NaZn₄Mo₂ClO₁₃ [P2₁/c, No. 14] by ML-HSE → electronic contribution to the dielectric constant 3.09
BaSnₓTi₁₋ₓO₃ (x = 0.25)–Ba₀.₅Sr₀.₅Sn₀.₅Ti₀.₅O₃ heterointerface grown on Ca₀.₅Pb₀.₅Zr₀.₅Ge₀.₅O₃(001) by an ML model of a dielectric-dependent hybrid with spin–orbit coupling (remark: this method failed a lab check) → conduction band offset of Ba₀.₅Sr₀.₅Sn₀.₅Ti₀.₅O₃ with respect to BaSn₀.₂₅Ti₀.₇₅O₃ 1.38 eV
La₁₂Sc₅P₃S₁₄ [P4mm, No. 99], V_S[0], S-rich by ML-r²SCAN → energy of formation 4.86 eV
Zr₂CrGa [Amm2, No. 38] by ML-r²SCAN → ħω_p 2.87 eV